ML estimates (not simulated directly):

We ran ML-r2SCAN+rVV10 on triclinic C16H15LiN4O3S [P-1] and found that its universal anisotropy is 4.9.

When trigonal Bi20GaIn3La8 [P-3] is calculated with ML-r2SCAN+rVV10, the universal anisotropy is 0.62.

We ran ML-r2SCAN on tetragonal O2SrCaAg [P4/mmm] and found that its universal anisotropy is 1.01.

We ran ML-r2SCAN on SrRh6Ge3Si [P-6m2] and found that its universal anisotropy is 0.154.

When cubic Mn3CuBa [Fm-3m] is calculated with ML-r2SCAN, the universal anisotropy is 0.52.

We ran ML-r2SCAN on cubic PdTi5S8 [F-43m] and found that its universal anisotropy is 0.48.

We ran ML-r2SCAN on monoclinic Cr9Mn3Sr4B8 [C2] and found that its universal anisotropy is 0.48.

When MnCr5Cu9Ni3Pd [Fddd] is calculated with ML-r2SCAN, the universal anisotropy is 1.44.

We ran ML-r2SCAN+rVV10 on HgCd4Se5 [R3m] and found that its universal anisotropy is 0.95.

When Ba3Cr2ZrO9 [P1] is calculated with ML-r2SCAN+U, the universal anisotropy is 0.076.

When hexagonal Pd3Ag2Ga6Sc5 [P-6] is calculated with ML-r2SCAN, the universal anisotropy is 0.48.

We ran ML-r2SCAN on rhombohedral TiAuN2 [R-3m] and found that its universal anisotropy is 4.7.

We ran ML-r2SCAN on tetragonal CaBa8 [I4/mmm] and found that its universal anisotropy is 2.28.

We ran ML-r2SCAN on monoclinic Rh4Sn3InCe4 [C2/c] and found that its universal anisotropy is 0.48.

We ran ML-r2SCAN+U on monoclinic Fe3P2B10H2 [P2_1/c] and found that its universal anisotropy is 0.280.

We ran ML-r2SCAN on tetragonal NiGe8 [I4/mmm] and found that its universal anisotropy is 0.56.